Estimates for ideal, clean interfaces

Nd2O2S(0001)/Ca2SnO4(010) stack | ML-predicted r2SCAN+rVV10 | work of separation 1.38 J/m²
Sr-ended orthorhombic perovskite-type SrZrO3(010)–Fe(110) interface | ML-predicted r2SCAN+rVV10 (remark: this method failed a lab check: a work of adhesion's change between two substrates) | work of separation 1.4 J/m²